BaMn(AsO₄)₂ (space group C2/m, #12), (100) surface, from the bulk band edges; ML-HSE06; ionisation energy 9.78 eV